Q: What does ML-r²SCAN with HSE06 band edges give for an oxygen vacancy in Ca₆Nb₅O₁₅ (calcium niobium oxide) (No. 5) (remark: further charges may be stable)?
A: The (0/-) defect level above the top of the valence band is 1.25 eV.

Q: What does ML-r2SCAN meta-GGA give for ZrO₂ with a Tc₃Ni metal gate, interfacial oxygen 4.5 nm⁻² (remark: a learned potential made the glass; this method failed a lab check)?
A: The effective work function is 4.66 eV.

Q: What does ML-r²SCAN+rVV10 give for ordered Sr₀.₅Ca₀.₅YInHg₂ (No. 186)?
A: The ħω_p is 2.38 eV.

Task: estimate the ML-r²SCAN+rVV10 result for amorphous Ta₂O₅–La₂O₃–TiO₂ (48.2 mol% Ta₂O₅, 30.4 mol% La₂O₃, 21.4 mol% TiO₂) (remark: a learned potential made the glass).
Answer: mass density 7.01 g/cm³